Estimates for ideal, clean interfaces

With ML-predicted r2SCAN+rVV10, we obtain for TiRu(110) [Pm-3m] grown on Bi(0001) [R-3m] a work per unit area to separate the interface into two free surfaces of 1.89 J m-2.